Formula	Space group	Theory	Remark	Result
La-Pr-Ag compound La2PrAg	P4/mmm, No. 123	ML-DFT (r2SCAN)	-	shear elastic modulus 16.9 GPa
Al2Si4O10(O2)	P-1, No. 2	ML-r²SCAN+rVV10	-	electron effective mass m* 8.5 mₑ
Hf4Cr2In5	P2/m	ML-DFT (r2SCAN)	-	predicted electronic band gap 0.00 eV
Zr3Co gate electrode on a-SiO2	-	ML-DFT (r2SCAN)	a learned potential made the glass; this method failed a lab check	metal gate effective work function 3.56 eV